Estimated by a model fitted to DFT

wurtzite BeO, nearest-neighbour configuration of K substituting for Be and P substituting for Be / surrogate HSE06 (remark: shallow levels aren't counted) / transition level above valence band (+2/0) 3.9 eV
wurtzite GaN, Ca substituting for Ga adjacent to Te substituting for N / ML-HSE06 (remark: shallow levels aren't counted) / +1/0 level relative to the VBM 0.93 eV
monoclinic HfO2 (space group P21/c), Nb substituting for Hf adjacent to F occupying one O site / surrogate HSE06 (remark: shallow levels aren't counted) / transition level above valence band (+2/+1) 3.39 eV
monoclinic ZrO2, Ba_Zr-Ti_Zr complex / ML-estimated HSE06 (remark: shallow levels aren't counted) / ε(-2/-3) above the valence band maximum 4.38 eV
alpha-quartz SiO2 (space group P3221), C_i-N_i pair / estimated HSE06 (remark: shallow levels aren't counted) / -1/-3 level relative to the VBM 7.1 eV
4H-SiC (space group P63mc), nearest-neighbor pair of interstitial chlorine and substitutional sulfur on the carbon sublattice / ML-estimated HSE06 (remark: shallow levels aren't counted) / thermodynamic charge transition level (+3/+1) from the valence band 1.26 eV
wurtzite ZnO, Mn_Zn substitution beside an In_Zn substitution / ML-HSE06 (remark: shallow levels aren't counted) / +2/+1 charge-state transition energy above the VBM 0.47 eV
wurtzite AlN, vacancy on the Al site next to the Al vacancy / ML-HSE06 (remark: shallow levels aren't counted) / -2/-3 level relative to the VBM 3.07 eV
bulk hexagonal BN, Ag at a B site next to La on the B site / surrogate HSE06 (remark: shallow levels aren't counted) / energy of the +1/0 transition above the valence band top 1.15 eV
Cu2O (space group Pn-3m), Ga occupying one O site in the first coordination shell of Y on the Cu sublattice / ML-HSE06 (remark: shallow levels aren't counted) / 0/-1 charge-state transition energy above the VBM 1.95 eV
zinc-blende InP, single Ga atom replacing In and substitutional Na on the In site on neighbouring sites / surrogate HSE06 (remark: shallow levels aren't counted) / ε(0/-1) referenced to the valence band edge 0.2 eV
sinoite (Si2N2O), Ta_Si-V_N complex / surrogate HSE06 (remark: shallow levels aren't counted) / thermodynamic charge transition level (+1/0) from the valence band 1.96 eV
HfZrO4 (space group Pc), Ga atom occupying a Hf site next to an O atom occupying a Zr site, an ordered alloy / ML-estimated HSE06 (remark: shallow levels aren't counted) / -3/-5 charge-state transition energy above the VBM 4.32 eV
diamond, Pd_C substitution beside a Ge atom occupying a C site / estimated HSE06 (remark: shallow levels aren't counted) / 0/-1 level relative to the VBM 3.08 eV
diamond cubic Si (space group Fd-3m), Cl on Si's site next to Ga on Si's site / surrogate HSE06 (remark: shallow levels aren't counted) / transition level above valence band (+2/+1) 0.65 eV
rutile SnO2, extra, interstitial Fe atom beside B in place of one Sn atom / surrogate HSE06 (remark: shallow levels aren't counted) / transition level above valence band (+3/+2) 0.37 eV